Surrogate-model predictions

compound	method	interface separation energy [J/m²]
SrGa$_4$(112) grown on PrCd(100)	ML-estimated r²SCAN+rVV10	1.98
scandium fluoride (110) grown on lanthanum chromite (001)	ML-estimated r²SCAN+rVV10	2.32